Surrogate-model predictions

compound, case, theory, result
diamond cubic Si, defect pair of a substitutional tantalum dopant and a substitutional boron dopant, ML-predicted DFT-HSE06, "E_bind (positive means attraction) for n-type limit, EF = Ec 0.53 eV"
4H-SiC, defect pair of interstitial carbon and zinc substituting for silicon, estimated DFT-HSE06, E_bind (positive means attraction) for Zn_Si× + Cᵢ•• ⇌ (Zn_Si-Cᵢ)•• 2.63 eV